{"formula": "tetragonal NdCo2As2", "sg": "P4/nmm, #129", "xc": "ML-DFT (r2SCAN)", "density ρ [g/cm3]": 8.40}
{"formula": "LaAuO2", "sg": "R-3m", "xc": "ML-DFT (r2SCAN)", "DOS effective mass m_d* of the conduction band [m_0]": 1.37}